Within ML-r2SCAN with HSE06 band edges, PtGa2 on O-terminated diamond(001) (remark: this method failed a lab check) is found to have an electron barrier of 3.6 eV.

Ni2Si on ZnO(000-1) was studied in ML-r2SCAN with HSE06 band edges (remark: this method failed a lab check), where its electron barrier equals 0.1 eV.